Within an ML model of a dielectric-dependent hybrid + spin-orbit coupling, the YAl₀.₂₅In₀.₇₅O₃/BiScO₃ heterojunction on a (001) Ba₀.₅Ca₀.₅HfO₃ substrate (remark: this method failed a lab check) is found to have an electron barrier from the first layer into the second of -0.9 eV.
Within ML-r2SCAN+rVV10, Cs₁₀HPtBr₇Cl₄ [Amm2] is found to have a mean electron mass of 8 m_e.
A (113̄) slab of La₈Fe₈B₇C [C2/m] was studied in ML-r²SCAN, where its work function equals 2.8 eV.
SrLu₂Cd₃Te₁₂S₄ [P1̄] was studied in ML-r²SCAN, where its mean lattice thermal conductivity with one isotope of each element at 300 K by the Boltzmann equation in r2SCAN equals 0.6 W/(m K).
Within ML-HSE06 + spin-orbit coupling, the Al₀.₈₁₂₅Ga₀.₁₈₇₅N/In₀.₀₆₂₅Al₀.₃₁₂₅Ga₀.₆₂₅N heterojunction on a (0001) Al₀.₁₈₇₅Ga₀.₈₁₂₅N substrate (remark: this method failed a lab check) is found to have a hole barrier from the first layer into the second of -0.4 eV.
intermetallic Zr₂Zn [I4/mmm] was studied in ML-r²SCAN, where its phonon-limited resistivity at 300 K equals 47 μΩ cm.
Within ML-HSE, Si_P in caesium hexafluorophosphate [R3̄] (remark: further charges may be stable) is found to have a transition level above valence band (0/-1) of 2.8 eV.
Within ML-r²SCAN, Sc₄Al₄Ga₁₅Ge₅Rh₂₄ [P6₃/mmc] is found to have a shear modulus of 77 GPa.
amorphous Fe53Co29Zr18 was studied in ML-r²SCAN (remark: a learned potential made the glass), where its density equals 7.8 g/cm³.
Na₃Cr(PO₄)₂ [C2/m] was studied in ML-r2SCAN+U, where its bulk modulus equals 91 GPa.
Within ML-r2SCAN+rVV10, a neutral Au vacancy in Ba8CuNiBi4Au2 [P4/mmm] (Au-rich) is found to have a defect formation energy of 0.7 eV.
Within ML-HSE, the thallium mercury bromide Tl₄HgBr₆ [Cmmm] is found to have an electronic permittivity of 4.8.
Within ML-r2SCAN+rVV10, the 1L SnO/Ti₃C₂Cl₂ interface is found to have a unrelaxed work of separation of 0.2 J/m².
Within ML-r²SCAN, Zn3Be2S5 [Cm] (remark: without LO-TO splitting) is found to have a top optical phonon of 582 cm-1.
Within ML-r2SCAN+rVV10, intermetallic Li₄Ru₆Ga₂Al₅ [I4/mmm] is found to have a predicted band gap of 0.0 eV.
Ba6InGe2 [Immm] was studied in ML-r²SCAN, where its energy of formation equals -0.5 eV/atom.